# Estimates from a network trained on simulations for known or invented materials

## crystalline WYN2 deposited on a-Al2O3
ML-r2SCAN results
remark: a learned potential made the glass
unrelaxed work of separation: 1.85 J/m²

## largely disordered AgRe deposited on a-Al2O3, with 2 interfacial O atoms per nm²
ML-r2SCAN results
remark: a learned potential made the glass
unrelaxed work of separation: 1.62 J/m²